Estimated by a model fitted to DFT

Compound & System & Theory & E_bind (positive = bound) for neutral pair from neutral constituents [eV] \\
\hline
4H-carborundum & Te_C–Na_C center & ML-estimated hybrid DFT (HSE06) & 3.28 \\